A fitted model's guesses for known or invented materials

[ML-r2SCAN with HSE06 band edges] interface between Ti₂Cu₃ and SiGe(110) (remark: this method failed a lab check): electron barrier height = 0.6 eV
[ML-r2SCAN with HSE06 band edges] interface between Hf₃Si₂ and 4H-SiC(0001̄) (remark: this method failed a lab check): electron barrier height = 1.1 eV
[ML-r2SCAN with HSE06 band edges] Ca on β-Ga2O3(001) (remark: this method failed a lab check): electron barrier height = -0.1 eV
[ML-r2SCAN with HSE06 band edges] Ta3Sn on Si(110), with segregated Sr (remark: this method failed a lab check): electron barrier height = 0.3 eV
[ML-r2SCAN with HSE06 band edges] interface between ErAu₂ and Ga₂AsP(001) (remark: this method failed a lab check; 4f levels left out): electron barrier height = 0.8 eV
[ML-r2SCAN with HSE06 band edges] interface between Nb₂Se₃ and GaN(101̄0) (remark: this method failed a lab check): electron barrier height = 1.1 eV
[ML-r2SCAN with HSE06 band edges] interface between AuGa₂ and Si(100) (remark: this method failed a lab check): electron barrier height = 0.7 eV
[ML-r2SCAN with HSE06 band edges] interface between ScRh₃ and 3C-SiC(110) (remark: this method failed a lab check): electron barrier height = 0.6 eV
[ML-r2SCAN with HSE06 band edges] ErH2 on CdS(0001) (remark: this method failed a lab check; 4f levels left out): electron barrier height = -0.3 eV
[ML-r2SCAN with HSE06 band edges] interface between Au₅Sn and β-Ga₂O₃(100) (remark: this method failed a lab check): electron barrier height = 0.6 eV
[ML-r2SCAN with HSE06 band edges] interface between TaNi₃ and CdZnTe₂(110) (remark: this method failed a lab check): electron barrier height = 0.5 eV
[ML-r2SCAN with HSE06 band edges] ScPd on β-Ga2O3(-201) (remark: this method failed a lab check): electron barrier height = -0.3 eV
[ML-r2SCAN with HSE06 band edges] V3Sn on diamond(001) (remark: this method failed a lab check): electron barrier height = 3.7 eV
[ML-r2SCAN with HSE06 band edges] interface between MoNi₃ and AlN(0001̄) (remark: this method failed a lab check): electron barrier height = 3.1 eV
[ML-r2SCAN with HSE06 band edges] interface between TiPt₃ and Ge(110) (remark: this method failed a lab check): electron barrier height = 0.6 eV
[ML-r2SCAN with HSE06 band edges] interface between MoNi₃ and InGaAs₂(001) (remark: this method failed a lab check): electron barrier height = 0.0 eV